| Formula | Symmetry | Case | Functional | Remark | Result |
|---|---|---|---|---|---|
| Im-3m Nb(110) on P42/mnm SnO2(110) | - | - | ML-r2SCAN+rVV10 | this method failed a lab check | separation work 3.31 J m⁻² |
| Ba3SnN | P63/mmc | (10-10) surface | ML-r²SCAN | - | work function 2.69 eV |
| BiLuO3 | Pnma | O vacancy hopping, ion charge: -2, path: the easiest | ML-r2SCAN on a learned potential's paths | - | migration energy barrier 0.61 eV |
| a-Hf0.94Ti0.06O1.71N0.19 | - | - | ML-r2SCAN with HSE06's shift | a learned potential made the glass; this method failed a lab check | estimated Eg (Tauc) 3.92 eV |
| SmHf2Si2 | I4/mmm | (102) surface | ML-r²SCAN | - | work function 3.60 eV |
| ZrSe3(001)/ilmenite-type CaSnO3(01-12) heterojunction | - | - | ML-r2SCAN+rVV10 with HSE06 band edges | - | barrier height for holes going from ZrSe3 to CaSnO3 1.08 eV |
| Ra3MgTi4O12 | Pca21 | neutral vacancy on the O sublattice (V_O), O-rich growth conditions | ML-r²SCAN | - | E_f 5.40 eV |
| SrFeSi2O6 | C2221 | at a temperature of 300 K | ML-r2SCAN+U | - | lattice thermal conductivity without isotope scattering 2.46 W/m·K |
| NiAl(110)/1L-GaSe contact | - | - | ML-r2SCAN+rVV10 | - | unrelaxed separation energy per unit area 0.32 J m⁻² |
| monolayer HfS2 on Cr(110) | - | - | ML-r2SCAN+rVV10 | - | unrelaxed separation energy per unit area 2.41 J m⁻² |
| Mn3VS4 | R-3m | (01-12) surface, from the bulk band edges | ML-HSE06 | - | ionization energy 5.70 eV |
| SrSnO3–Sr0.5Ba0.5HfO3 heterointerface (substrate: KNb0.5Sb0.5O3(001)) | - | - | an ML model of a dielectric-dependent hybrid + spin-orbit coupling | this method failed a lab check | barrier height for holes going from SrSnO3 to Ba0.5Sr0.5HfO3 -0.30 eV |